Estimates for ideal, clean interfaces

| crystal | theory | remark | interfacial work of separation [J/m2] |
|---|---|---|---|
| hexagonal CdS(11-20)/ferroelectric orthorhombic HfO2(110) | surrogate r2SCAN+rVV10 | - | 0.77 |
| TaC(100)/PdSb2(110) | surrogate r2SCAN+rVV10 | - | 1.55 |
| TiGa3(001)/Co2MnSn(111) | surrogate r2SCAN+rVV10 | - | 4.05 |
| I4/mmm WSi2(110) on I4/mmm Mn3Ga(001) | surrogate r2SCAN+rVV10 | - | 3.75 |
| W(110)/B-terminated aluminium diboride-type ScB2(0001) interface | surrogate r2SCAN+rVV10 | this method has passed no lab check, and failed one on pairs that react | 6.47 |
| Zn2SnO4(010) [spinel (110)]/FeSe2(010) | surrogate r2SCAN+rVV10 | - | 1.13 |
| Cd(0001) on HfN(110) (rock salt structure) | surrogate r2SCAN+rVV10 | this method has passed no lab check, and failed one on pairs that react | 2.12 |
| Au(111)/CuAu(110) | surrogate r2SCAN+rVV10 | - | 2.7 |
| Ti5Te4(100)/HgF2(111) | surrogate r2SCAN+rVV10 | this method failed a lab check: work of separation | 2.1 |
| Pt(110)/SrHfO3(010) | surrogate r2SCAN+rVV10 | this method failed a lab check: work of separation | 2.06 |
| TaNi3(001)/Pt(111) | surrogate r2SCAN+rVV10 | - | 4.67 |
| SiO2(110) [I-42d]/BaSiF6(10-10) | surrogate r2SCAN+rVV10 | - | 1.29 |
| P4/mmm TiAl(101) on R-3m AgScO2(01-12) | surrogate r2SCAN+rVV10 | this method failed a lab check: work of separation | 2.56 |
| Bi2Ir2O7(111)/YNbO4(22-1) | surrogate r2SCAN+rVV10 | this method failed a lab check: work of separation | 1.6 |
| Na(110) on CoSi(110) (FeSi structure) | surrogate r2SCAN+rVV10 | this method has passed no lab check, and failed one on pairs that react | 1.5 |
| Cmcm HfGe2(021) on F-43m AlSb(110) | surrogate r2SCAN+rVV10 | this method failed a lab check: work of separation | 1.02 |
| NbB2(0001)/Li2Te(111) | surrogate r2SCAN+rVV10 | this method failed a lab check: work of separation | 1.11 |
| Co2MnAl(100)/VTc(110) | surrogate r2SCAN+rVV10 | - | 5 |
| Cmcm HfSi2(010) on Fm-3m SrTe(100) | surrogate r2SCAN+rVV10 | this method failed a lab check: work of separation | 0.67 |
| NiAl(110)/FeB-type HfSi(111) interface | surrogate r2SCAN+rVV10 | this method has passed no lab check, and failed one on pairs that react | 2.85 |
| Pnma Cd2GeAs4(001) on Pmc21 AlGaN2(010) [wurtzite (10-10)] | surrogate r2SCAN+rVV10 | - | 0.88 |
| TiRu(111)/NbC(100) | surrogate r2SCAN+rVV10 | - | 3.39 |
| CdP2(100)/Na2Te(110) | surrogate r2SCAN+rVV10 | - | 0.64 |
| Pt3Sn(111) on W-ended WC(0001) (tungsten carbide structure) | surrogate r2SCAN+rVV10 | this method has passed no lab check, and failed one on pairs that react | 4.8 |